ML-DFT (r2SCAN) predicts that the orthorhombic Sn2CrBa(010) surface (Cmcm) has a work function of 2.37 eV.